Estimates, from a fitted model

For each compound: ML-estimated formation enthalpy [eV/atom]; ML-estimated Debye characteristic temperature [K]; ML-estimated volume per atom [Å³ per atom]
NbTc (Pm-3m, cubic) = -0.38, 436, 15.9
Ir0.38Ti0.62 = -0.76, 344, 15.3
Zn12Ni7 = -0.26, 371, 12.7
Na2Zn3SO7 = -1.88, 378, 12.7
TbZn3 = -0.40, 301, 18.6
Na4SeO5 = -1.67, 430, 12.5
Sc7Br10 (C2/m, monoclinic) = -1.71, 227, 26
MgOs6O13 (R-3, rhombohedral) = -1.20, 445, 10.8
Gd2(SO4)3 = -2.39, 364, 13.7
ytterbium trihydride = -0.51, 347, 9.4
Ag5AsSe4 = -0.13, 150, 22
Si4Au13 = -0.03, 158, 16.5
Zr5Cu3 = -0.14, 298, 18.9
Nd2Sr4O7 = -3.32, 381, 16.8
SmIO = -2.99, 202, 25
TbSCl = -2.48, 249, 24
C0.15Zr0.85N0.935 = -1.72, 623, 11.6
Cr23S6 = -0.29, 465, 12.4
GdAu3 (P6_3/mmc, hexagonal) = -0.62, 168, 19.7
Na3BH6 = -0.30, 415, 11.6
Rb3Ta9SiO26 = -3.01, 374, 13.8
BaF3K = -3.67, 281, 20
Cs3Re2Br10S = -1.13, 108, 34
H4Au2C5N5 = 0.35, 178, 13.3